As3 Mo1 Si1 in P-3m1, no. 164, temperature: 300 by ML-r2SCAN+rVV10 -> mean lattice thermal conductivity with one isotope of each element at 300 K by the Boltzmann equation in r2SCAN 35 W/(m K)
Br2 Cl2 Tl1 Zr1 in Pbam, no. 55, at 300 kelvin by ML-r2SCAN+rVV10 -> isotopically pure lattice thermal conductivity 0.52 W/(m K)
MgGa2C2 in P-3m1, at 300 K by ML-r2SCAN meta-GGA -> isotopically pure lattice thermal conductivity 10.9 W/(m K)
O4 Re1 Tl1 in P2_1/c, no. 14 by ML-r2SCAN meta-GGA -> mean lattice thermal conductivity with one isotope of each element at 300 K by the Boltzmann equation in r2SCAN 0.50 W/(m K)
Sn2O3 in R-3, at 300 K by ML-r2SCAN+rVV10 -> isotopically pure lattice thermal conductivity 18.7 W/(m K)
KScMg4S6 in R-3m, temperature: 300 by ML-r2SCAN meta-GGA -> mean lattice thermal conductivity with one isotope of each element at 300 K by the Boltzmann equation in r2SCAN 10.2 W/(m K)
O8 Rb1 V3 in P2_1/m, no. 11, at 300 kelvin by ML-r2SCAN meta-GGA -> isotopically pure lattice thermal conductivity 1.72 W/(m K)
Al2 P4 Sn1 Zn1 in Pc, no. 7 by ML-r2SCAN+rVV10 -> mean lattice thermal conductivity with one isotope of each element at 300 K by the Boltzmann equation in r2SCAN 30.6 W/(m K)
Ni1 Ru1 Sb2 Ti2 in I-42d, no. 122, at 300 kelvin by ML-r2SCAN meta-GGA -> isotopically pure lattice thermal conductivity 13.4 W/(m K)
Be2 Ca4 Ga1 N8 V1 Zr1 in P-1, no. 2, temperature: 300 by ML-r2SCAN meta-GGA -> mean lattice thermal conductivity with one isotope of each element at 300 K by the Boltzmann equation in r2SCAN 3.6 W/(m K)
SrMg3(CO3)4 in R32, at 300 K by ML-r2SCAN meta-GGA -> isotopically pure lattice thermal conductivity 2.79 W/(m K)
Y2Ga4Se8S in Cm, at 300 K by ML-r2SCAN+rVV10 -> isotopically pure lattice thermal conductivity 1.31 W/(m K)